Approximate values: calculated results with some random noise added.

Here the ΔΦBn for the sulfur atom replacing silicon at film site 1, with 2 titanium and 3 silicon neighbours, in wide sample 3 of an amorphous Ti0.50Si0.50 contact to silicon is given by approximate r2SCAN (VASP, unrelaxed) as about -0.16 eV.
Property: valence band offset Ev(bottom layer) − Ev(top layer); system: a PtSSe/PtSe2 van der Waals heterostructure (remark: this method failed a lab check: barrier for holes); approximate r2SCAN+rVV10 with HSE06 band edges value: about -0.26 eV.
Applied to monoclinic Ta2O5(100) with a rhombohedral BiAlO3(11-20) overlayer, approximate r2SCAN+rVV10 with HSE06 band edges gives the valence band offset Ev(film) − Ev(substrate) as about 0.89 eV.
Here the unrelaxed work of separation W_sep for the Os(0001)–monolayer phosphorene interface (remark: the sheet didn't stay whole) is given by approximate r2SCAN+rVV10 as about 3.63 J/m².
Our approximate r2SCAN+rVV10 with HSE06 band edges estimate of the conduction band offset Ec(film) − Ec(substrate) for Pnma BaCO3(001) on F-43m BP(111)B is 0.89 eV.
With approximate DFT-r2SCAN, the lowest calculated energy vs. the NN pair (charge 0, separation 4.44 Å) for the vacancy-vacancy pair (Vac_{S}–Vac_{S}) in molybdenite (MoS2) (P6_3/mmc, No. 194) is about 0.16 eV.
For N in place of Ge or Si at the interface of Si0.5Ge0.5 on Ge(001) (1.55×10¹⁴ per cm²) (remark: another sort of site lies lower; the alloy is an ordered stand-in), we find the approximate DFT-r2SCAN substitutional impurity energy in the first atomic plane of germanium, referenced to the principal interfacial site to be 0.25 eV.
[approximate DFT-HSE06] The (5+/4+) CTL above the VBM for the Al-N pair (Al_{Ga}–N_{O}) in β-Ga2O3 (remark: Al_Ga–N_O(+5) may not be converged; Al_Ga–N_O(+4) has rearranged away from the named sites; the host may rearrange around Al_Ga–N_O(+4); the host may rearrange around Al_Ga–N_O(+5)) is about 1.5 eV.
The predicted binding energy (n-type limit, EF = Ec, energy released on pairing) for the C-F pair (C_{N}–F_{i}) in wurtzite GaN (remark: C_N–F_i can rearrange into a lower defect; F_i can rearrange into a lower defect), using approximate DFT-HSE06, is -0.4 eV.
With exchange and correlation described by approximate DFT-r2SCAN, the 3D migration energy Em (upper bound) for Co hopping between interstitial positions in 4H-CSi (neutral charge state, unpaired electrons: 1) is 2.33 eV.
Entry for In0.5Ga0.5As0.875Sb0.125/InxAl1−xSb (x = 0.125) (substrate: GaP0.0625Sb0.9375(001)): approximate HSE06 + SOC valence band offset Ev(first layer) − Ev(second layer) = -0.25 eV.
For the grain boundary segregation energy for the lowest-energy site for tantalum in rhodium at 550 K, the approximate DFT-r2SCAN value is -0.03 eV.
At the approximate DFT-HSE06 level, the (2+/+) CTL below the CBM for C on O's site next to C on O's site in monoclinic HfO2 (P21/c) (remark: a level of C_O–C_O may be missing) is about 2.45 eV.
The approximate DFT-r2SCAN value of the ΔE (main interface site → interstitial site in Si interior) for F as an interstitial at the interface of Ge on Si(111) (1.95×10¹⁴ per cm²) (remark: another sort of site lies lower) is -0.01 eV.
